Crystal	Space group	Case	Method	Remark	Result
Ti4P3/Si(100) interface	-	-	ML-DFT-r2SCAN	-	interface energy 1.34 J/m²
(001) NaIn5Se8 surface	P-42m	-	ML-r²SCAN+rVV10	-	ionization potential 4.68 eV
Ho6Zn5	C2/m	-	ML-r²SCAN+rVV10	-	shear modulus 34.2 GPa
Al9Fe3Co3Pb4O26F	P4/mmm	-	ML-r²SCAN+U	-	electron effective mass 17.8 m_e
Tl2AuBi2	Ibam	-	ML-r²SCAN+rVV10	-	plasma frequency 4.25 eV
(101) Ag2CdGeTe4 surface	I-42m	from the bulk band edges	ML-r²SCAN+rVV10	-	ionization potential 5.15 eV
amorphous Sb19Ge13Se68	-	-	ML-r²SCAN+rVV10	a learned potential made the glass	density 4.68 g/cm³
(101) Ba4HfAs4 surface	P42/nmc	-	ML-r²SCAN+rVV10	-	surface energy 0.65 J/m2